Estimated by a model fitted to DFT

Q: What does ML-estimated r2SCAN+rVV10 give for ZrRh3(111) on a rhombohedral MoS2(0001) substrate (remark: this method failed a lab check: work of separation)?
A: The work of separation is 1.96 J m-2.

Task: estimate the ML-estimated r2SCAN+rVV10 result for Pd4Se(110) on a CuAu(101) substrate.
Answer: work of separation 2.93 J m-2

Task: estimate the ML-estimated r2SCAN+rVV10 result for CuSe2(001) on a TaNi2(110) substrate.
Answer: work of separation 3.16 J m-2

Q: What does ML-estimated r2SCAN+rVV10 give for ZrMo2(111) on a TmIn3(110) substrate?
A: The work of separation is 3.32 J m-2.

Q: What does ML-estimated r2SCAN+rVV10 give for TaS2(0001) on a SrRuO3(010) substrate?
A: The work of separation is 1.13 J m-2.

Q: What does ML-estimated r2SCAN+rVV10 give for a W(110) coating on Ta3N5(110) (remark: this method failed its lab check)?
A: The work of separation is 2.79 J m-2.

Task: estimate the ML-estimated r2SCAN+rVV10 result for P63/mmc AuSn(0001) on Pm-3m PrHg(110).
Answer: work of separation 2.2 J m-2

Q: What does ML-estimated r2SCAN+rVV10 give for Ca3SiO(100) on a Ca3GeO(121) substrate?
A: The work of separation is 1.99 J m-2.